Machine-learning estimates, not calculations

With estimated r2SCAN+rVV10, we obtain for the hexagonal YGa$_2$(0001)/hexagonal Ho(0001) interface a work of separation of 2.91 J/m².
With estimated r2SCAN+rVV10, we obtain for the orthorhombic ScGe(001)/NaCl-type PaAs(100) interface a work of separation of 1.58 J/m².
Calculations on the cubic ScNiSb(110)/cubic BaZrO$_3$(110) interface with estimated r2SCAN+rVV10 yield a work of separation of 1.97 J/m².
With estimated r2SCAN+rVV10, we obtain for the SiO$_2$(101) (I$\bar{4}$2d)/α-GaF$_3$(0001) interface a work of separation of 2.75 J/m².
With estimated r2SCAN+rVV10, we obtain for the cubic BaS(100)/chalcopyrite CuInTe$_2$(001) interface a work of separation of 0.4 J/m².
With estimated r2SCAN+rVV10, we obtain for the monoclinic TaS$_3$(10$\bar{2}$)/monoclinic TiS$_3$(001) interface (remark: this method failed a lab check: work of separation) a work of separation of 0.23 J/m².
Calculations on the cubic LaMg$_2$(111)/orthorhombic Mo$_2$C(101) interface with estimated r2SCAN+rVV10 yield a work of separation of 3.13 J/m².
Calculations on I4/mmm In(101) on P-421c Pd4S(001) with estimated r2SCAN+rVV10 yield a work of separation of 3.06 J/m².
With estimated r2SCAN+rVV10, we obtain for the hexagonal ZrB$_2$(10$\bar{1}$1)/orthorhombic Ca$_2$Ge(001) interface (remark: this method failed a lab check: work of separation) a work of separation of 1.72 J/m².
Calculations on the orthorhombic Y$_3$Ge$_4$(001)/trigonal Nd$_2$O$_2$Se(01$\bar{1}$1) interface with estimated r2SCAN+rVV10 (remark: this method failed a lab check: work of separation) yield a work of separation of 1.03 J/m².
With estimated r2SCAN+rVV10, we obtain for the m-LaVO$_4$(001)/SiO$_2$(001) (P4$_1$2$_1$2) interface a work of separation of 2.03 J/m².
Calculations on the tetragonal TaP(101)/orthorhombic NiSi(111) interface with estimated r2SCAN+rVV10 yield a work of separation of 3.84 J/m².
Calculations on the cubic ScPd$_3$(110)/monoclinic Al$_2$O$_3$(100) interface with estimated r2SCAN+rVV10 (remark: this method failed a lab check: work of separation) yield a work of separation of 1.1 J/m².
With estimated r2SCAN+rVV10, we obtain for the C11b TaNi$_2$(110)/tetragonal AgGaS$_2$(110) interface (remark: this method failed a lab check: work of separation) a work of separation of 2.22 J/m².
Calculations on P42/mnm V8N(110) on I41/amd Mo2N(001) with estimated r2SCAN+rVV10 yield a work of separation of 5.16 J/m².
With estimated r2SCAN+rVV10, we obtain for Pnma PdSi(101) on I4/mcm AgAuF4(112) (remark: this method failed a lab check: work of separation) a work of separation of 1.37 J/m².
With estimated r2SCAN+rVV10, we obtain for the tetragonal CuAl$_2$(101)/rhombohedral Sb$_2$Te$_3$(0001) interface (remark: this method failed a lab check: work of separation) a work of separation of 0.63 J/m².
With estimated r2SCAN+rVV10, we obtain for the trigonal SiO$_2$(10$\bar{1}$0)/rhombohedral Sr$_3$P$_2$O$_8$(0001) interface a work of separation of 1.75 J/m².
With estimated r2SCAN+rVV10, we obtain for the CsCl-type YbPd(110)/cubic KMgF$_3$(110) interface (remark: this method failed a lab check: work of separation) a work of separation of 0.91 J/m².
With estimated r2SCAN+rVV10, we obtain for Fm-3m Pt(111) on Pnnm CrB4(001) a work of separation of 4.7 J/m².
Calculations on the tetragonal TiAl(110)/monoclinic Pb$_2$O$_3$(10$\bar{1}$) interface with estimated r2SCAN+rVV10 (remark: this method failed a lab check: work of separation) yield a work of separation of 4.58 J/m².
Calculations on the cubic SiC$_2$N$_4$(111)/cubic Na$_2$S(111) interface with estimated r2SCAN+rVV10 yield a work of separation of 1.09 J/m².
With estimated r2SCAN+rVV10, we obtain for R-3m RbSmS2(10-14) on C2/c SnNb2O6(100) a work of separation of 0.43 J/m².
Calculations on the α-Ti$_2$Se(110)/monoclinic Nb$_2$Se(100) interface with estimated r2SCAN+rVV10 yield a work of separation of 2.54 J/m².
With estimated r2SCAN+rVV10, we obtain for the hexagonal NiSb(10$\bar{1}$0)/orthorhombic Na$_2$PtO$_2$(011) interface (remark: this method failed a lab check: work of separation) a work of separation of 0.81 J/m².
With estimated r2SCAN+rVV10, we obtain for the AlB2-type YbSi$_2$(10$\bar{1}$1)/orthorhombic Ag$_3$Sn(001) interface a work of separation of 1.36 J/m².
Calculations on the rhombohedral B$_{13}$C$_2$(01$\bar{1}$5)/rhombohedral PdCoO$_2$(01$\bar{1}$2) interface with estimated r2SCAN+rVV10 yield a work of separation of 3.1 J/m².
Calculations on the cubic CuI(100)/cubic CoAl$_2$O$_4$(100) interface with estimated r2SCAN+rVV10 yield a work of separation of 1.01 J/m².
With estimated r2SCAN+rVV10, we obtain for Pm-3m TbHg(111) on Fd-3m Si(111) (remark: this method failed a lab check: work of separation) a work of separation of 2.79 J/m².
With estimated r2SCAN+rVV10, we obtain for the CrB-type TaB(111)/orthorhombic Ta$_5$B$_6$(010) interface a work of separation of 5.71 J/m².
With estimated r2SCAN+rVV10, we obtain for Sb(0001) in contact with MoB$_2$(10$\bar{1}$4) (remark: this method has passed no lab check, and failed one on pairs that react) a work of separation of 1.19 J/m².
With estimated r2SCAN+rVV10, we obtain for the cubic Ag$_2$MoO$_4$(110)/tetragonal HgCdTe$_2$(100) [zincblende (110)] interface a work of separation of 0.66 J/m².